These calculated values have been blurred a little, so none is exact

A single S atom replacing O adjacent to a single Nb atom replacing Hf in monoclinic HfO2 was studied in approximate HSE06 (remark: some electrons of Nb_Hf–S_O(-2) may be the host's own; a level of Nb_Hf–S_O may be missing), where its position of the -1/-2 level above the VBM equals 5.88 eV.
The Ca_Al-Zn_Al complex in 2H-AlN was studied in approximate HSE06, where its energy of the 0/-1 transition above the valence band top equals 0.96 eV.
The Ca_Zr substitutional defect and Nb on the Zr sublattice side by side in monoclinic ZrO2 (space group P21/c) was studied in approximate HSE06, where its ε(-2/-3) − E_V equals 4.83 eV.
Within approximate HSE06, Be on Ga's site next to interstitial Li in beta-Ga2O3 (space group C2/m) is found to have a +1/0 level relative to the VBM of 0.69 eV.